Machine-learning estimates, not calculations

compound  space group  system  theory  remark  result
3C-SiC  -  Zr-on-Si substitution directly beside a single Sc atom replacing Si  surrogate HSE06  shallow levels aren't counted  energy of the 0/-1 transition above the valence band top 0.42 eV
α-Al2O3  R-3c  single Cu atom replacing Al paired with a single Nb atom replacing Al at nearest-neighbour distance  ML-HSE06  shallow levels aren't counted  -2/-3 ionization level above the VBM 7.82 eV
monoclinic HfO2  -  Mn_Hf-Sr_Hf pair  ML-estimated HSE06  -  binding energy (positive if they attract) (between neutral defects) 1.06 eV